Machine-learning estimates for known or invented materials.

ML-r2SCAN run on tetragonal NiLi2As [P42/mmc] finished: bulk modulus K = 74 GPa